These calculated values have been blurred a little, so none is exact.

Within the approximate DFT (r2SCAN) approximation, the diffusional activation energy for Co migration by the vacancy mechanism in W (Im-3m, bcc, on W's site, paired with a vacancy of W) takes the value 5.00 eV.
System: vanadium migration by the vacancy mechanism in Al (Fm-3m, fcc, on Al's site, paired with a vacancy of Al); functional: approximate DFT (r2SCAN); diffusional activation energy: 2.3 eV.
For the diffusional activation energy of cobalt-vacancy-assisted migration of cobalt-site molybdenum in hcp Co (P63/mmc), approximate DFT (r2SCAN) yields 2.45 eV.
According to approximate DFT (r2SCAN), the diffusional activation energy for molybdenum-vacancy-assisted migration of molybdenum-site chromium in Mo equals about 4.35 eV.
Turning to Ag migration by the vacancy mechanism in W (Im-3m, bcc, on W's site, paired with a vacancy of W), the approximate DFT (r2SCAN) diffusional activation energy amounts to about 5.27 eV.
If approximate DFT (r2SCAN) is used for Cu migration by the vacancy mechanism in Ta (Im-3m, bcc, on Ta's site, paired with a vacancy of Ta), the resulting diffusional activation energy is 3.88 eV.
For titanium-vacancy-assisted migration of titanium-site rhenium in hcp Ti (P63/mmc), the diffusional activation energy expected from approximate DFT (r2SCAN) is about 2.8 eV.
For silver-vacancy-assisted migration of silver-site copper in Ag, approximate DFT (r2SCAN) gives the diffusional activation energy as 1.9 eV.
Density functional theory with approximate DFT (r2SCAN) puts the diffusional activation energy for silver-vacancy-assisted migration of silver-site manganese in Ag at 1.44 eV.
The approximate DFT (r2SCAN) data give the diffusional activation energy for rhodium-vacancy-assisted migration of rhodium-site chromium in Rh as 3.58 eV.
Entry for rhodium-vacancy-assisted migration of rhodium-site platinum in Rh: approximate DFT (r2SCAN) diffusional activation energy = 2.97 eV.
With approximate DFT (r2SCAN), the diffusional activation energy for tantalum-vacancy-assisted migration of tantalum-site vanadium in bcc Ta (Im-3m) is 3.3 eV.
The short answer is that the approximate DFT (r2SCAN) diffusional activation energy for cobalt-vacancy-assisted migration of cobalt-site magnesium in hcp Co (P63/mmc) is about 2.49 eV.
Note that the approximate DFT (r2SCAN) diffusional activation energy for nickel-vacancy-assisted migration of nickel-site ruthenium in Ni is 2.93 eV.
For platinum-vacancy-assisted migration of platinum-site silver in Pt, we find the approximate DFT (r2SCAN) diffusional activation energy to be 1.8 eV.
